According to ML-r²SCAN+rVV10, MgBeSi3As5 (space group P-4) has an isotopically pure average lattice thermal conductivity at 300 K (r2SCAN, BTE) of 26.4 W/m·K.
At the ML-r²SCAN+rVV10 level, a-Ti20Zr10.3Hf3O66.7 (remark: a learned potential made the glass) shows a mass density (ρ) of 5.01 g/cm^3.